Surrogate-model predictions

## TiPtSn(110) [F$\bar{4}$3m] with a Pd$_{3}$S(110) [Cmcm] overlayer
surrogate r2SCAN+rVV10 results
remark: this method failed a lab check: work of separation
interface separation energy: 3.07 J m-2

## W(100) [Pm$\bar{3}$n] with a FePt(100) [P4/mmm] overlayer
surrogate r2SCAN+rVV10 results
interface separation energy: 5.52 J m-2